According to ML-DFT-r2SCAN, Y10Sc9Al4Pt13 [P4/m] has an E_form of -1.11 eV atom⁻¹.

At the ML-r2SCAN+U level, MgNiP2O7 [P21] shows an E_form of -2.47 eV atom⁻¹.

According to ML-r2SCAN+U+rVV10, C10H26Co3N4O20P4 [P-1] has an E_form of -0.98 eV atom⁻¹.

According to ML-DFT-r2SCAN, MgZrP3F15 [P213] has an E_form of -3.07 eV atom⁻¹.

At the ML-r2SCAN+rVV10 level, Mg3ZnSn4P56 [Cmcm] shows an E_form of -0.09 eV atom⁻¹.

According to ML-r2SCAN+rVV10, BaSiSe3 [P21/c] has an E_form of -1.36 eV atom⁻¹.

According to ML-DFT-r2SCAN, Sc3Pd4In2 [P-3m1] has an E_form of -0.80 eV atom⁻¹.

At the ML-rev-vdW-DF2 level, SrCaSnGeS4 [C2] shows an E_form of -1.30 eV atom⁻¹.

According to ML-DFT-r2SCAN, Ce2Th3Mg3Al6Co12 [I4/m] has an E_form of -0.26 eV atom⁻¹.

According to ML-DFT-r2SCAN, AcMgCuAg4 [C2/m] has an E_form of -0.17 eV atom⁻¹.

At the ML-DFT-HSE06 level, SrHg4Te5 [I-4m2] shows an E_form of -0.52 eV atom⁻¹.

According to ML-DFT-r2SCAN, Y5TiInGa7Pt3 [Cm] has an E_form of -0.91 eV atom⁻¹.

At the ML-DFT-r2SCAN level, HfZr3Co4 [Pmmm] shows an E_form of -0.33 eV atom⁻¹.

At the ML-DFT-HSE06 level, La15YIn16O48 [R32] shows an E_form of -2.58 eV atom⁻¹.

At the ML-r2SCAN+U level, SrCeMnYO6 [Pc] shows an E_form of -3.27 eV atom⁻¹.

At the ML-DFT-r2SCAN level, VPt3Zn2 [P4/mmm] shows an E_form of -0.63 eV atom⁻¹.

According to ML-DFT-r2SCAN, CdSnP6O18 [C2221] has an E_form of -2.17 eV atom⁻¹.

At the ML-DFT-r2SCAN level, Ca3Co8Pt3Rh2 [C2/m] shows an E_form of -0.24 eV atom⁻¹.

At the ML-DFT (LDA) level, LuCuSe2 [Cmc21] shows an E_form of -1.22 eV atom⁻¹.

At the ML-DFT-r2SCAN level, Au8Si3 [Ibam] shows an E_form of 0.04 eV atom⁻¹.

At the ML-DFT-r2SCAN level, Cs2PbBr3Cl3 [P63/mmc] shows an E_form of -1.47 eV atom⁻¹.

At the ML-optB86b-vdW level, GeTe2 [P-3m1] shows an E_form of 0.04 eV atom⁻¹.

According to ML-r2SCAN+rVV10, C4H8Br4Si [P-421c] has an E_form of -0.29 eV atom⁻¹.

According to ML-DFT-r2SCAN, lanthanum hexaboride [Pm-3m] has an E_form of -0.64 eV atom⁻¹.

At the ML-r2SCAN+rVV10 level, MgScAlSe4 [P4122] shows an E_form of -1.46 eV atom⁻¹.

According to ML-DFT-r2SCAN, FrTe8Ru2W6O10 [Pmm2] has an E_form of -1.29 eV atom⁻¹.

According to ML-r2SCAN+rVV10, Cs6RbNaHf2O8 [P4mm] has an E_form of -2.31 eV atom⁻¹.

According to ML-DFT-r2SCAN, K2LiIrH6 [P-3m1] has an E_form of -0.50 eV atom⁻¹.

At the ML-rev-vdW-DF2 level, Sn2Te5Cl2 [Cmcm] shows an E_form of -0.35 eV atom⁻¹.

According to ML-DFT-r2SCAN, Ag3NbO4 [P-1] has an E_form of -1.37 eV atom⁻¹.

According to ML-DFT-PBEsol, SrIn7Sn4 [P-1] has an E_form of -0.12 eV atom⁻¹.

At the ML-r2SCAN+rVV10 level, C8H8Cl2PdN4O2 [C2/c] shows an E_form of -0.24 eV atom⁻¹.